Learned estimates of DFT results (not first-principles results).

crystal  symmetry  system  theory  result
SrAu2In5  Immm  (103) surface  ML-RPBE  ΔE_H (RPBE) 0.26 eV
AlSnSc2Se  P4/mmm  -  ML-r2SCAN  plasma frequency 4.06 eV